A fitted model's guesses for real and hypothetical materials (not simulated directly):

When Au on O's site in NaCaSiO3(OH) in P21 is calculated with ML-DD-RSH-CAM (remark: further charges may be stable), the (0/+1) CTL above the VBM is 5.14 eV.

We ran ML-HSE06 on the Cl(O) defect in spinel CdRh2O4 (remark: further charges may be stable) and found that its (0/+1) CTL above the VBM is 2.15 eV.

When SrScMgPt2 in I-4m2 is calculated with ML-r²SCAN, the bare plasma frequency ωpl is 3.87 eV.

When the In0.1875Al0.375Ga0.4375P/In0.125Al0.4375Ga0.4375As interface (substrate: GaAs(001)) is calculated with ML-HSE06 + spin-orbit coupling (remark: this method failed a lab check), the Ev(first layer) - Ev(second layer) is -0.40 eV.

When cubic barium stannate (110) with a tin selenide (111) [Cmcm] overlayer, coincidence cell 2 is calculated with ML-r²SCAN+rVV10 with HSE06 band edges, the Ev(film) - Ev(substrate) is 3.01 eV.

When Rb3AlO3 in C2/m is calculated with ML-HSE06, the ε∞ is 2.65.

We ran ML-r²SCAN+rVV10 with HSE06 band edges on the Va(Se) defect in AgAlSeS in Cc (at the defect's most favorable μ limit) (remark: further charges may be stable) and found that its E_form (EF at midgap) is 2.29 eV.

When amorphous Si98Ti2 oxide is calculated with ML-HSE06 (remark: a learned potential made the glass), the predicted Eg including tail states is 5.95 eV.